Estimates, from a fitted model

# ML-estimated volume per atom [Å³ per atom]; ML-estimated Debye temperature [K]; ML-estimated bulk modulus [GPa]
Ba4NbH7N2Cl6, 19.7 207 27
Te3H9F3Cl4O4, 15.0 202 15
KRb2VCl6 (Fm-3m, #225), 29 184 19
RbBaCeI2Cl5, 34 155 19
CaLaCuS3 (Pnma, #62), 22 301 60
CrAuO2, 12.0 342 170
Zn4In, 17.0 224 65
SrBiSe3 (P212121, #19), 28 187 39
KInFe2H4O10, 11.9 327 34
GdSiPd3, 16.8 251 130
SrB2(CrO4)4 (C2/m, #12), 14.2 337 34
NdMoN3, 12.7 434 170
Sr2NdOsO6, 14.2 380 140
C2H6P5Se2, 16.1 205 10
K2LiMo3O12F3, 15.5 269 27
SmScCo, 22 208 56
Na4HgW3O, 19.2 238 66
PdPbTeMo5F, 17.3 234 130
Ru2Au2O7, 11.9 324 160
ClFeLiO4P, 13.2 436 52
Nd4Ta3Mn6H3O21, 11.9 404 130
Sr9In3O2, 31 206 34
InS2, 22 248 52
HfGe2O, 15.7 312 130